This document contains no calculations or measurements, only machine-learned estimates of what each named method would give. Some random noise has been added.

The binding energy (separated minus paired, all defects neutral) obtained with ML-HSE06 for Se on a host lattice site and one F atom in place of a host Ge atom side by side in germanium is 1.75 eV.
Evaluating the overall binding energy for a complex of one vacancy and two Mg and one In on adjoining lattice sites in silicon (remark: all defects neutral) with ML-HSE06 gives 5.3 eV.
Our ML-HSE06 estimate of the neutral complex binding energy for Mn at a site normally held by Si directly beside one Na atom in an interstitial position in SiGe (F-43m) is 1.7 eV.
Based on ML-HSE06, the defect-pair binding energy (all species neutral, positive for attraction) for Ag occupying one Ge site directly beside one Pd atom in place of a host Si atom in SiGe, ordered as zinc blende (the real alloy is random) is estimated at 0.6 eV.
Evaluating the attachment energy (one extra neutral interstitial joining a neutral cluster, positive if bound) for interstitial vanadium trapped by a vacancy with one Sb on neighbouring lattice sites in Si with ML-HSE06 gives 2.4 eV.
[ML-HSE06] The trap binding energy (last interstitial only, all species neutral, positive if trapped) for the B4V complex in silicon with a single Cr interstitial attached is 2.3 eV.
Applied to substitutional Ni directly beside the Al_i defect in germanium, ML-HSE06 gives the binding energy (neutral pair relative to its separate neutral parts, positive if bound) as about 2.8 eV.
Method: ML-HSE06; property: defect-pair binding energy (all species neutral, positive for attraction); structure: an interstitial Ti atom directly beside one Y atom in place of a host Si atom in Si (Fd-3m); value: about 1.8 eV.
According to ML-HSE06, the neutral-pair binding energy for one Fe atom in an interstitial position and interstitial Zn on neighbouring sites in silicon equals about 0.8 eV.
If you need the complex binding energy (sum of the two neutral formation energies minus that of the neutral pair) for substitutional Cd on the Ge site paired with one O atom in an interstitial position at nearest-neighbour distance in germanium, ML-HSE06 gives about 0.9 eV.
